* gallium titanium oxide glass (Ga0.75Ti0.25O1.625): ML-r2SCAN+rVV10 (remark: a learned potential made the glass) average distance between bonded atoms 1.906 Å
* S-Se-Zn glass (32 at.% Se and 24 at.% Zn, balance S): ML-r2SCAN+rVV10 (remark: a learned potential made the glass) average distance between bonded atoms 2.300 Å
* non-crystalline Zr-Ta-Hf-Si (29 at.% Ta, 27 at.% Hf and 6 at.% Si, balance Zr): ML-DFT (r2SCAN) (remark: a learned potential made the glass) average distance between bonded atoms 3.101 Å
* amorphous 82TiO2–18ZrO2 (mol%): ML-r2SCAN+rVV10 (remark: a learned potential made the glass) average distance between bonded atoms 1.983 Å
* amorphous Al51Zr34Ba15 oxide: ML-r2SCAN+rVV10 (remark: a learned potential made the glass) average distance between bonded atoms 2.145 Å
* amorphous Zn44Ge38Ga18 oxide: ML-r2SCAN+rVV10 (remark: a learned potential made the glass) average distance between bonded atoms 1.896 Å
* amorphous Cu61Zn39 oxide: ML-r2SCAN+rVV10 (remark: a learned potential made the glass) average distance between bonded atoms 2.060 Å
* Sb-As-Se-Te glass (26 at.% As, 26 at.% Se and 12 at.% Te, balance Sb): ML-r2SCAN+rVV10 (remark: a learned potential made the glass) average distance between bonded atoms 2.684 Å